Throughout this document, values are a machine-learned model's estimates of what the named functional would produce, not calculations or measurements. Some random noise has been added.

When a vacancy of O next to Au on Sn's site in rutile SnO2 (P42/mnm) is treated with ML-HSE06 hybrid DFT, the binding energy (positive if they attract) (between neutral defects) is 3.30 eV.
For Br on O's site next to Ni on Si's site in HfSiO4 (I41/amd), the ML-HSE06 hybrid DFT binding energy (positive if they attract) (between neutral defects) is 6.5 eV.
For a pair made of an O atom occupying a P lattice site and an interstitial vanadium atom in InP, the binding energy (positive if they attract) (between neutral defects) at the ML-HSE06 hybrid DFT level of theory is about 1.3 eV.
The binding energy of the complex (energy cost of separating the pair) for neutral pair from neutral constituents obtained with ML-HSE06 hybrid DFT for the Sn$_{Mg}$–Sb$_{O}$ complex in rock-salt magnesium monoxide is 5.72 eV.
Our ML-HSE06 hybrid DFT estimate of the binding energy (positive if they attract) (between neutral defects) for Ge on Si's site next to interstitial Hf in ZrSiO4 (I41/amd) is 2.3 eV.
